Rough figures, taken from calculations and perturbed at random.

Estimated metastable transition level above valence band (-1/-2) for interstitial hydrogen paired with beryllium at the aluminum position in wurtzite AlN (approximate HSE): about 2.37 eV.
With approximate HSE, the metastable transition level above valence band (-3/-4) for a vacancy of Sr next to a vacancy of Sr in tetragonal SrTiO3 (I4/mcm) (remark: sensitive to the host's soft mode; the perfect host can distort, which the reference lacks; v_Sr–v_Sr(-4) may not be converged) is about -0.2 eV.
The entry for interstitial hydrogen paired with nitrogen at the oxygen position in HfO2 (Pca21) records the approximate HSE metastable transition level above valence band (+1/0) as about 0.8 eV.
The metastable transition level above valence band (0/-1) for interstitial hydrogen paired with silicon at the germanium position in quartz-type GeO2 (remark: the host may rearrange around Si_Ge–H_i(-1)), according to approximate r²SCAN, is 3.21 eV.
For interstitial fluorine paired with interstitial fluorine in hexagonal GaN (remark: the host may rearrange around F_i–F_i(+1); the host may rearrange around F_i–F_i(0)), we find the approximate HSE metastable transition level above valence band (+1/0) to be 1.72 eV.
Evaluating the metastable transition level above valence band (+1/0) for interstitial hydrogen paired with zirconium at the aluminum position in w-AlN with approximate r²SCAN gives 1.16 eV.
We report the approximate HSE metastable transition level above valence band (+1/0) for magnesium at the zirconium position paired with chlorine at the oxygen position in monoclinic ZrO2 (P21/c) (remark: the host may rearrange around Cl_O–Mg_Zr(+1)) as 1.80 eV.
Approximate r²SCAN puts the metastable transition level above valence band (+2/+1) for substitutional phosphorus paired with substitutional arsenic in C (Fd-3m) at about 2.80 eV.
For reference, the approximate HSE metastable transition level above valence band (-1/-2) for interstitial hydrogen paired with phosphorus at the silicon position in alpha-quartz SiO2 (P3221) (remark: the host may rearrange around P_Si–H_i(-2)) is 6.99 eV.
Estimated metastable transition level above valence band (+5/+4) for Al on Hf's site next to N on O's site in HfZrO4 (Pc, an ordered alloy) (remark: Al_Hf–N_O(+4) has rearranged away from the named sites) (approximate HSE): 0.65 eV.
Estimated metastable transition level above valence band (0/-1) for substitutional sulfur paired with substitutional magnesium in cubic diamond (C) (approximate r²SCAN): about 5.2 eV.
Q: What is the approximate r²SCAN metastable transition level above valence band (-6/-7) for an oxygen interstitial paired with carbon at the aluminum position in α-Al2O3 (R-3c) (remark: C_Al–O_i(-7) is lower with its parts further apart; the host may rearrange around C_Al–O_i(-7); some electrons of C_Al–O_i(-7) may be the host's own; C_Al–O_i(-7) may not be converged)? A: about 6.77 eV.
The predicted metastable transition level above valence band (+3/+2) for hafnium at the indium position paired with carbon at the oxygen position in bixbyite In2O3 (remark: C_O–Hf_In(+2) has rearranged away from the named sites), using approximate HSE, is about 1.53 eV.
